Machine-learning estimates, not calculations

- HoS(100) (Fm-3m)/LaCu2(10-11) (P6/mmm) interface: estimated r2SCAN+rVV10 work of separation (WoS) 1.5 J/m^2